These calculated values have been blurred a little, so none is exact

| formula | symmetry | system | method | remark | result |
|---|---|---|---|---|---|
| molybdenite (MoS2) | P6_3/mmc, no. 194 | H_i-Cl_S | approximate hybrid DFT (HSE06) | - | binding energy for (Cl_S-H_i)⁺² formed from Cl_S⁺¹ + H_i⁺¹ (> 0 is attractive) 0.09 eV |
| corundum (Al2O3) | - | Ga_Al-Cl_O | approximate hybrid DFT (HSE06) | - | transition level ε(+2/+1) measured down from the CBM 8.07 eV |
| baddeleyite (ZrO2) | - | F_i-F_O | approximate hybrid DFT (HSE06) | F_O–F_i can rearrange into a lower defect; F_i can rearrange into a lower defect | binding energy for (F_O-F_i)⁰ formed from F_O⁺¹ + F_i⁻¹ (> 0 is attractive) 1.21 eV |
| h-BN | P63/mmc | Be on B's site next to Si on B's site | approximate hybrid DFT (HSE06) | - | binding energy for EF = Ev + Eg/2 (> 0 is attractive) 1.14 eV |
| HfSiO4 | I41/amd | La migration by the interstitial mechanism, zircon-type, charge +3 | approximate DFT (r2SCAN) | - | barrier to migration in the [0 0 1] direction 2.09 eV |
| c-In2O3 | - | Mo_In-Ge_In | approximate hybrid DFT (HSE06) | - | binding energy for (Ge_In-Mo_In)⁺³ formed from Ge_In⁺¹ + Mo_In⁺² (> 0 is attractive) -0.47 eV |
| diamond cubic Si | Fd-3m, no. 227 | B_Si-Al_Si | approximate hybrid DFT (HSE06) | - | binding energy for n-type limit, EF = Ec (> 0 is attractive) -0.12 eV |
| 4H-SiC | P63mc | B on C's site next to a vacancy of C | approximate hybrid DFT (HSE06) | - | binding energy for (B_C-Va_C)⁰ formed from B_C⁻¹ + Va_C⁺¹ (> 0 is attractive) 1.24 eV |
| CaF2 | Fm-3m | interstitial F next to interstitial F | approximate hybrid DFT (HSE06) | - | binding energy for (F_i-F_i)⁻¹ formed from F_i⁻¹ + F_i⁰ (> 0 is attractive) -0.1 eV |
| wurtzite GaN | P6_3mc, no. 186 | Li_Ga-C_Ga | approximate hybrid DFT (HSE06) | - | transition level ε(0/-1) measured from the VBM 1.14 eV |
| cubic diamond (C) | - | Va_C-O_C | approximate hybrid DFT (HSE06) | - | transition level ε(+2/+1) measured from the VBM 0.45 eV |
| C-type Y2O3 | - | Zr_Y-Si_Y | approximate hybrid DFT (HSE06) | - | binding energy for (Si_Y-Zr_Y)⁺² formed from Si_Y⁺¹ + Zr_Y⁺¹ (> 0 is attractive) -0.04 eV |
| rhombohedral LaAlO3 | - | Mg_Al-F_O | approximate hybrid DFT (HSE06) | - | binding energy for (F_O-Mg_Al)⁰ formed from F_O⁺¹ + Mg_Al⁻¹ (> 0 is attractive) 0.7 eV |
| Cu2O | Pn-3m | Na on Cu's site next to a vacancy of Cu | approximate hybrid DFT (HSE06) | the host may rearrange around v_Cu(0) | binding energy for p-type limit, EF = Ev (> 0 is attractive) 0.57 eV |
| zinc-blende GaSb | F-43m | Sb vacancy | approximate hybrid DFT (HSE06) | v_Sb(-1) can rearrange into a lower defect; v_Sb can rearrange into a lower defect | transition level ε(+1/-1) measured from the VBM 0.99 eV |
| ZnO | P6_3mc, no. 186 | vacancy-assisted diffusion of substitutional Ti on Zn sites, wurtzite, neutral | approximate DFT (r2SCAN) | - | ΔEm for migration in the (0 0 1) plane 1.47 eV |
| α-quartz SiO2 | - | Zr_Si-C_Si | approximate hybrid DFT (HSE06) | - | binding energy for (C_Si-Zr_Si)⁻¹ formed from C_Si⁰ + Zr_Si⁻¹ (> 0 is attractive) 1.86 eV |
| ZrSiO4 | I41/amd | N migration by the vacancy mechanism, zircon-type, on O's site, paired with a vacancy of O, charge +1 | approximate hybrid DFT (HSE06) | In r2SCAN a form with the empty site further from the guest, or the host further rearranged, lies up to 0.5 eV below the lowest compact form; The r2SCAN search in 96 sites also met a path whose top is at only about 1.8 eV | barrier to migration in the [1 0 0] direction 2.46 eV |
| diamond-cubic Ge | Fd-3m, no. 227 | P_Ge-Ga_Ge | approximate hybrid DFT (HSE06) | - | binding energy for (Ga_Ge-P_Ge)⁰ formed from Ga_Ge⁻¹ + P_Ge⁺¹ (> 0 is attractive) 0.47 eV |
| Si3N4 | P6_3/m, no. 176 | interstitial C (C_i) diffusion, β-phase, -2 charge state | approximate hybrid DFT (HSE06) | - | barrier to migration in the [0 0 1] direction 1.76 eV |
| monoclinic HfO2 | - | H_i-Ta_Hf | approximate hybrid DFT (HSE06) | - | binding energy for neutral pair from neutral constituents (> 0 is attractive) 2.98 eV |
| cubic BAs | F-43m | B vacancy | approximate hybrid DFT (HSE06) | at or just beyond a band edge in HSE06 | transition level ε(+1/0) measured from the VBM -0.03 eV |
| Si2N2O | Cmc2_1, no. 36 | O_N-C_N | approximate hybrid DFT (HSE06) | C_N–O_N(0) has rearranged away from the named sites | transition level ε(0/-2) measured from the VBM 5.35 eV |
| Ta | Im-3m | vanadium migration by the vacancy mechanism, bcc, on Ta's site, paired with a vacancy of Ta | approximate DFT (r2SCAN) | - | barrier to long-range migration in three dimensions 0.88 eV |